Neural-network predictions for possibly hypothetical materials (not simulated directly).

V_{As} migration in As10CaGeLa12 (space group P-43n) (ion charge: -3, path: the easiest) was studied in ML-r²SCAN+rVV10 on a learned potential's paths, where its migration barrier equals 2.31 eV.

V_{N} migration in N8TaTi7 (space group Fm-3m) (path: the easiest) was studied in ML-r²SCAN on a learned potential's paths, where its migration barrier equals 3.33 eV.

V_{O} migration in O6P2Sn (space group P2_1/c) (ion charge: -2, path: the easiest) was studied in ML-r²SCAN on a learned potential's paths, where its migration barrier equals 0.72 eV.

Within ML-r²SCAN on a learned potential's paths, V_{Bi} migration in BiLuO3 (space group Pnma) (ion charge: 3, path: the easiest) is found to have a migration barrier of 2.94 eV.